Surrogate-model predictions

{"formula": "silicon", "case": "Y in place of one Si atom paired with an extra, interstitial O atom", "xc": "surrogate HSE06", "defect-pair binding energy for Y_Si(0) + O_i(0) → Y_Si–O_i(0) [eV]": 0.68}
{"formula": "α-quartz GeO2", "sg": "P3121", "case": "Fe_Ge-Mg_Ge complex", "xc": "estimated HSE06", "Fermi-level-dependent binding energy at the conduction band's bottom [eV]": -1.35}
{"formula": "monoclinic ZrO2", "sg": "P21/c", "case": "Ga-on-Zr substitution adjacent to one O atom in an interstitial position", "xc": "ML-estimated HSE06", "reaction energy gain for Ga_Zr(-1) + O_i(0) → Ga_Zr–O_i(-1) [eV]": 0.44}
{"formula": "monoclinic HfO2", "case": "Mo at a site normally held by Hf as a nearest neighbour of substitutional Al on the Hf site", "xc": "ML-HSE06", "binding energy for Al_Hf(-1) + Mo_Hf(-1) → Al_Hf–Mo_Hf(-2) [eV]": -0.11}
{"formula": "wurtzite AlN", "case": "vacant N site next to Mn substituting for Al", "xc": "estimated HSE06", "fixed-charge binding energy (q = +3) [eV]": 0.35}
{"formula": "Hf0.5Zr0.5O2 in hafnia's polar orthorhombic form, with Hf and Zr in alternate (001) planes", "case": "Ge on Hf's site next to interstitial H", "xc": "ML-HSE06", "fixed-charge binding energy for Ge_Hf(0) + H_i(-1) → Ge_Hf–H_i(-1) [eV]": 1.03}
{"formula": "zircon-type ZrSiO4", "case": "1NN complex of B substituting for Zr with the Cu-on-Zr substitution", "xc": "ML-predicted HSE06", "energy lowering upon pairing, B_Zr(0) + Cu_Zr(-1) → B_Zr–Cu_Zr(-1) [eV]": 1.05}
{"formula": "wurtzite GaN", "case": "B_Ga-K_Ga complex", "xc": "ML-predicted HSE06", "remark": "shallow levels aren't counted", "ε(+1/0) referenced to the valence band edge [eV]": 0.48}
{"formula": "hexagonal La2O3", "case": "complex of Ge on the La sublattice and Lu at a site normally held by La at nearest-neighbour separation", "xc": "ML-predicted HSE06", "remark": "shallow levels aren't counted", "ε(+1/-1) − E_V [eV]": 3.44}
{"formula": "zinc-blende GaAs", "sg": "F-43m", "case": "Cu on Ga's site next to Sc on Ga's site", "xc": "ML-predicted HSE06", "stabilization energy of the pair in Cu_Ga(-2) + Sc_Ga(0) → Cu_Ga–Sc_Ga(-2) [eV]": 0.03}
{"formula": "litharge-type SnO", "case": "one H atom in an interstitial position and a single Si atom replacing Sn on neighbouring sites", "xc": "ML-estimated HSE06", "binding energy (positive if they attract) (between neutral defects) [eV]": 0.44}
{"formula": "ZnO", "sg": "P63mc", "case": "Te_O with a neighbouring V_O, q = 0, wurtzite", "xc": "ML-estimated r2SCAN", "energy barrier for diffusion (excluding formation) [eV]": 2.79}
{"formula": "MgO", "sg": "Fm-3m", "case": "complex of the Mg vacancy and a single O vacancy at nearest-neighbour separation", "xc": "ML-estimated HSE06", "energy gain upon v_Mg(-2) + v_O(+1) → v_Mg–v_O(-1) [eV]": 1.29}
{"formula": "tetragonal SrTiO3", "case": "Ba substituting for Sr paired with In occupying one Sr site at nearest-neighbour distance", "xc": "ML-estimated HSE06", "association energy for Ba_Sr(0) + In_Sr(+1) → Ba_Sr–In_Sr(+1) [eV]": -0.09}
{"formula": "TiSi2", "sg": "Fddd", "case": "vacancy-mediated Sb diffusion, C54, on Ti's site, paired with a vacancy of Ti", "xc": "ML-estimated r2SCAN", "diffusion barrier [eV]": 4.1}
{"formula": "bixbyite In2O3", "sg": "Ia-3", "case": "O interstitial beside a Li interstitial", "xc": "surrogate HSE06", "remark": "shallow levels aren't counted", "+2/+1 ionization level above the VBM [eV]": 0.54}